Calculated results with some random noise added

approximate HSE06 hybrid DFT gives the ($\mathrm{F_{O}}$ + $\mathrm{Zr_{La}}$) complex in A-type La$_2$O$_3$ (remark: a level of F_O–Zr_La(-2) may be missing) a transition level above valence band (-1/-2) of 5.26 eV. approximate HSE06 hybrid DFT predicts that Cl on O's site next to a vacancy of O in alpha-Al2O3 [R-3c] (remark: the host may rearrange around Cl_O–v_O(-2); a lower state of Cl_O–v_O(-2) may be missing; the host may rearrange around Cl_O(-1)) has a binding energy (positive if they attract) (Cl_O(-1) + v_O(-1) → Cl_O–v_O(-2)) of 2.1 eV.